Formula  Functional  Shortest distance across [Å]
F-43m AlSb(110) on F-43m InP(100)  ML-r2SCAN+rVV10  2.32
P63/mmc MnSb(10-10) on Pnma Ni2Si(100)  ML-r2SCAN+rVV10  2.41